Estimated by a model fitted to DFT

With ML-predicted HSE06, we obtain for Sn substituting for Al with Be occupying one Al site as its nearest neighbour in α-Al2O3 a binding energy at E_F = mid-gap of 0.77 eV.
Calculations on As on the Ga site next to Y at a Ga site in zinc-blende GaAs (F-43m) with surrogate HSE06 yield a binding energy (Fermi level at the valence band's top) of 0.1 eV.
With ML-predicted HSE06, we obtain for Fe at an interstitial site immediately neighbouring substitutional W on the Hf site in HfO2 (Pca21) a binding energy for W_Hf(-4) + Fe_i(0) → W_Hf–Fe_i(-4) of 1.11 eV.
With surrogate HSE06, we obtain for Hf on Mo's site next to Mg on Mo's site in bulk 2H-MoS2 a charge-neutral pair binding energy of 0.79 eV.
With ML-estimated HSE06, we obtain for the P_Sc-V_O pair in cubic Sc2O3 (Ia-3) a binding energy (positive if they attract) (P_Sc(+2) + v_O(+2) → P_Sc–v_O(+4)) of -0.07 eV.
With surrogate HSE06, we obtain for a nearest-neighbor pair of a zirconium vacancy and a hafnium vacancy in HfZrO4 (Pc) (an ordered alloy) a binding energy (positive if they attract) (v_Hf(-1) + v_Zr(-1) → v_Hf–v_Zr(-2)) of 1.39 eV.
Calculations on magnesium at an aluminum site beside a Cd_Al substitution in wurtzite AlN (P63mc) with estimated HSE06 yield a binding energy for Cd_Al(0) + Mg_Al(0) → Cd_Al–Mg_Al(0) of 0.24 eV.
With ML-estimated HSE06, we obtain for the 1NN complex of interstitial Cr with an extra Cr atom between lattice sites in diamond cubic Si (Fd-3m) a binding energy in the neutral charge state of 0.98 eV.
Calculations on gallium substituting for germanium paired with antimony in place of one germanium atom in diamond-cubic Ge (Fd-3m) with estimated HSE06 yield an equilibrium binding energy at the valence band's top of 0.44 eV.
Calculations on the nearest-neighbour configuration of substitutional P on the C site and one F atom in an interstitial position in diamond with ML-estimated HSE06 yield an equilibrium binding energy at the conduction band's bottom of 0.48 eV.
Calculations on Se on O's site next to interstitial Be in α-quartz SiO2 (P3221) with ML-HSE06 yield a pair binding energy for a Fermi level at the conduction band's bottom of 0.53 eV.
Calculations on copper at a silicon site paired with molybdenum in place of one silicon atom in zircon, ZrSiO4 with ML-estimated HSE06 yield a binding energy (positive if they attract) (Cu_Si(-2) + Mo_Si(+1) → Cu_Si–Mo_Si(-1)) of 1.38 eV.